Machine-learning estimates, not calculations

Formula  Functional  Remark  W_sep [J/m²]
cubic Rh(100) deposited on hexagonal BeO(11-20)  ML-predicted r²SCAN+rVV10  this method failed a lab check: work of separation  0.96
P-3m1 Sc2C(0001) on Pm-3m NiAl(110)  ML-predicted r²SCAN+rVV10  -  3.28
hexagonal MgB2(10-10) deposited on tetragonal CaCrO4(100)  ML-predicted r²SCAN+rVV10  this method failed a lab check: work of separation  2.34
tetragonal Ti2N(110) deposited on tetragonal SrZnF4(112)  ML-predicted r²SCAN+rVV10  this method failed a lab check: work of separation  2.25
orthorhombic PtGe2(110) deposited on orthorhombic Ni2Si(101)  ML-predicted r²SCAN+rVV10  -  2.6
Fm-3m Co(111) on Cmcm TaB(010)  ML-predicted r²SCAN+rVV10  -  5.25
cubic YSb(100) deposited on cubic Ti2C(100)  ML-predicted r²SCAN+rVV10  -  2.09
cubic ZnGa2O4(100) deposited on tetragonal Cu2HgSiTe4(001)  ML-predicted r²SCAN+rVV10  -  0.98
rutile-structured ZnF2(100) with a Cu(001) overlayer  ML-predicted r²SCAN+rVV10  this method has passed no lab check, and failed one on pairs that react  0.57
tetragonal TiAl(001) deposited on orthorhombic YGe3(010)  ML-predicted r²SCAN+rVV10  -  5.39
monoclinic CaGa4O7(110) deposited on orthorhombic RuP2(010)  ML-predicted r²SCAN+rVV10  -  1.79
R-3m BaTiF6(10-10) on Immm LiC(011)  ML-predicted r²SCAN+rVV10  -  0.34
MnP-structured NiSi(111) with a Cu(001) overlayer  ML-predicted r²SCAN+rVV10  this method has passed no lab check, and failed one on pairs that react  3.09
P42/mnm IrO2(110) on I4/mmm SrGa4(112)  ML-predicted r²SCAN+rVV10  -  2.97
orthorhombic CaAg(010) deposited on tetragonal ZrSiO4(110)  ML-predicted r²SCAN+rVV10  this method failed a lab check: work of separation  1.06
tetragonal PaAs2(001) deposited on cubic Pt(111)  ML-predicted r²SCAN+rVV10  -  3.23
hexagonal WC(10-10) deposited on hexagonal Os(10-10)  ML-predicted r²SCAN+rVV10  -  5.5
P-6m2 MoP(0001) on P4/mmm MnPt(001)  ML-predicted r²SCAN+rVV10  -  4.5
K(110) on Nb2C(0001) (anti-CdI2 structure)  ML-predicted r²SCAN+rVV10  this method has passed no lab check, and failed one on pairs that react  0.97
P-4m2 InGaP2(112) [zincblende (110)] on F-43m CdTe(110)  ML-predicted r²SCAN+rVV10  -  0.5
P63mc MoN(11-20) on R-3c Zr3O(0001)  ML-predicted r²SCAN+rVV10  -  4.66
hexagonal ScTe(10-11) deposited on rhombohedral Ni3C(11-23)  ML-predicted r²SCAN+rVV10  -  3.12
Cu3Au(111) on ThO2(111) (fluorite structure)  ML-predicted r²SCAN+rVV10  this method failed a lab check: a work of adhesion's change between two substrates  0.87
rhombohedral Ti8C5(01-12) deposited on cubic NdCd(100)  ML-predicted r²SCAN+rVV10  -  2.19
cubic SrTiO3(110) deposited on cubic RbCaF3(110)  ML-predicted r²SCAN+rVV10  -  1.15
rhombohedral LiPb(11-20) deposited on cubic NbN(100)  ML-predicted r²SCAN+rVV10  -  1.12
Fd-3m YPt2(100) on P63/mmc Sr(0001)  ML-predicted r²SCAN+rVV10  -  2.21
orthorhombic FeAs2(010) deposited on orthorhombic InGaN2(010) [wurtzite (10-10)]  ML-predicted r²SCAN+rVV10  -  1.12
P4/mmm FeNi(101) on Immm Rb2PtS2(011)  ML-predicted r²SCAN+rVV10  this method failed a lab check: work of separation  0.92
Pm-3m CsBr(110) on R-3c NdAlO3(10-14)  ML-predicted r²SCAN+rVV10  -  0.48
hexagonal Cd(0001) deposited on cubic VRh3(100)  ML-predicted r²SCAN+rVV10  -  3.1
hexagonal Cd(0001) deposited on orthorhombic Ba2In2O5(100)  ML-predicted r²SCAN+rVV10  this method failed a lab check: work of separation  1.78